Machine-learning estimates, not calculations

| formula | space group | case | functional | result |
|---|---|---|---|---|
| wurtzite GaN | P63mc | V_N-Li_i pair | ML-estimated HSE06 | defect-pair binding energy for v_N(-1) + Li_i(+1) → v_N–Li_i(0) 1.29 eV |
| monoclinic HfO2 | P21/c | nearest-neighbour configuration of a single Cu atom replacing Hf and a single Sc atom replacing Hf | estimated HSE06 | binding energy associated with Cu_Hf(0) + Sc_Hf(-1) → Cu_Hf–Sc_Hf(-1) 0.5 eV |
| h-BN | P63/mmc | substitutional Li on the B site with the O_N substitutional defect as its nearest neighbour | surrogate HSE06 | E_B (neutral) 6.54 eV |
| 4H-SiC | - | Ba occupying one C site with one Ge atom in place of a host Si atom as its nearest neighbour | ML-estimated HSE06 | energy lowering upon pairing, Ba_C(+2) + Ge_Si(0) → Ba_C–Ge_Si(+2) 0.31 eV |
| monoclinic Ga2O3 | - | Si on Ga's site next to Ta on Ga's site | ML-HSE06 | binding energy of the complex formed via Si_Ga(+1) + Ta_Ga(+2) → Si_Ga–Ta_Ga(+3) -0.51 eV |